Estimated by a model fitted to DFT

Calculations on Re on Hf's site next to interstitial vanadium (V, which isn't a vacancy) in monoclinic HfO2 in P21/c with ML-hybrid DFT (HSE06) yield a complex binding energy for Re_Hf^{•} + vanadium_i^{•} ⇌ (Re_Hf-vanadium_i)^{••} (positive = bound) of 0.43 eV. With ML-hybrid DFT (HSE06), we obtain for the Cu_i-V_Al associate in sapphire (Al2O3) a complex binding energy for neutral pair from neutral constituents (positive = bound) of 11.5 eV.